Estimated by a model fitted to DFT

Crystal & Space group & Case & Functional & Result \\
\hline
c-boron nitride & - & Fe substituting for B adjacent to Fe in an interstitial position & ML-HSE06 hybrid DFT & binding energy E$_b$ (positive means attraction) for Fe$_{B}^{-1}$ + Fe$_{i}^{0}$ → (Fe$_{B}$-Fe$_{i}$)$^{-1}$ 1.48 eV \\
cubic calcium difluoride & - & Y substituting for Ca adjacent to a F-site vacancy & ML-HSE06 hybrid DFT & binding energy E$_b$ (positive means attraction) for E$_F$ at the CBM 0.09 eV \\
2H-WSe2 & P63/mmc & interstitial Be next to interstitial H & estimated HSE06 hybrid DFT & binding energy E$_b$ (positive means attraction) for Be$_{i}^{0}$ + H$_{i}^{0}$ → (Be$_{i}$-H$_{i}$)$^{0}$ 0.98 eV \\
β-trisilicon tetranitride & P6$_3$/m & Mg substituting for Si adjacent to Cr in an interstitial position & ML-estimated HSE06 hybrid DFT & binding energy E$_b$ (positive means attraction) for Mg$_{Si}^{-2}$ + Cr$_{i}^{0}$ → (Mg$_{Si}$-Cr$_{i}$)$^{-2}$ 0.5 eV \\
hexagonal gallium mononitride & - & Ge substituting for Ga adjacent to K substituting for Ga & surrogate HSE06 hybrid DFT & binding energy E$_b$ (positive means attraction) for Ge$_{Ga}^{+1}$ + K$_{Ga}^{-1}$ → (Ge$_{Ga}$-K$_{Ga}$)$^{0}$ 0.76 eV \\
HfZrO4 & Pc & Li on Zr's site next to P on Hf's site, an ordered alloy & ML-HSE06 hybrid DFT & binding energy E$_b$ (positive means attraction) for neutral pair from neutral constituents 4.37 eV \\
rutile tin(IV) oxide & P4$_2$/mnm & F substituting for O adjacent to W substituting for Sn & ML-estimated HSE06 hybrid DFT & binding energy E$_b$ (positive means attraction) for F$_{O}^{+1}$ + W$_{Sn}^{0}$ → (F$_{O}$-W$_{Sn}$)$^{+1}$ 0.16 eV \\
monoclinic gallium sesquioxide & - & Zr substituting for Ga adjacent to Mn in an interstitial position & ML-estimated HSE06 hybrid DFT & binding energy E$_b$ (positive means attraction) for neutral pair from neutral constituents 0.04 eV \\